SrIr2NbPo (P4/nmm)
functional: ML-r2SCAN
remark: probably metallic, and in good metals electrons carry most of the heat
glass limit of κ_lat: 0.470 W/(m K)

La2CuPtO6 (I4122), (112) surface
functional: ML-r2SCAN+U
tensile surface stress τ averaged over in-plane directions: 0.80 N/m

Al42Fe5CuRh13 (P21/m)
functional: ML-r2SCAN
highest spin moment in any atom-centred sphere: 1.26 μ_B

monoclinic Y₆Mg₃VPd₆ (Cm, No. 8)
functional: ML-r2SCAN
ρλ along the worst axis: 39.3 ×10⁻¹⁶ Ω m²